Properties predicted by machine learning (not calculations)

ML-r²SCAN+rVV10 run on PrScO3 (101) [Pnma]/MgGeP2 (001) [I-42d] interface (remark: this method failed a lab check) finished: work of separation = 1.6 J m⁻²
ML-r²SCAN+rVV10 run on F-43m GaP(100) on P4/nmm PbClF(001) (remark: this method failed a lab check) finished: work of separation = 0.6 J m⁻²
ML-r²SCAN+rVV10 run on Fm-3m Ag(111) on Pnma MoGe2(100) (remark: this method failed a lab check) finished: work of separation = 2.2 J m⁻²
ML-r²SCAN+rVV10 run on MgSc2S4 (110) [Fd-3m]/Ag3PS4 (010) [Pmn21] interface (remark: this method failed a lab check) finished: work of separation = 0.6 J m⁻²
ML-r²SCAN+rVV10 run on NiS (11-20) [R3m]/CsHgF3 (100) [Pm-3m] interface (remark: this method failed a lab check) finished: work of separation = 1.0 J m⁻²
ML-r²SCAN+rVV10 run on Cu (100) [Fm-3m]/RbI (100) [Fm-3m] interface (remark: this method failed a lab check) finished: work of separation = 0.5 J m⁻²
ML-r²SCAN+rVV10 run on FePt (100) [P4/mmm]/GaN (110) [F-43m] interface (remark: this method failed a lab check) finished: work of separation = 2.5 J m⁻²
ML-r²SCAN+rVV10 run on SiC (110) [F-43m]/RbErS2 (10-14) [R-3m] interface, fit 2 (remark: this method failed a lab check) finished: work of separation = 1.0 J m⁻²
ML-r²SCAN+rVV10 run on La2O3 (0001) [P-3m1]/AgAlS2 (101) [I-42d] interface (remark: this method failed a lab check) finished: work of separation = 1.2 J m⁻²
ML-r²SCAN+rVV10 run on Sn (110) [I41/amd]/W (100) [Im-3m] interface (remark: this method failed a lab check) finished: work of separation = 3.6 J m⁻²
ML-r²SCAN+rVV10 run on ZnS (110) [F-43m]/MoSe2 (0001) [P63/mmc] interface (remark: this method failed a lab check) finished: work of separation = 0.3 J m⁻²
ML-r²SCAN+rVV10 run on Sc2C (01-11) [P-3m1]/YF3 (111) [Pnma] interface (remark: this method failed a lab check) finished: work of separation = 1.2 J m⁻²
ML-r²SCAN+rVV10 run on I4/m Ta4N5(001) on P63/mmc Ti2InN(0001) (remark: this method failed a lab check) finished: work of separation = 3.6 J m⁻²
ML-r²SCAN+rVV10 run on HfRu (110) [Pm-3m]/Ni2Si (100) [Pnma] interface (remark: this method failed a lab check) finished: work of separation = 4.3 J m⁻²
ML-r²SCAN+rVV10 run on In2Si2O7 (110) [C2/m]/Cu (100) [Fm-3m] interface (remark: this method failed a lab check) finished: work of separation = 1.5 J m⁻²
ML-r²SCAN+rVV10 run on SnS2 (0001) [P-3m1]/CaF2 (111) [Fm-3m] interface (remark: this method failed a lab check) finished: work of separation = 0.2 J m⁻²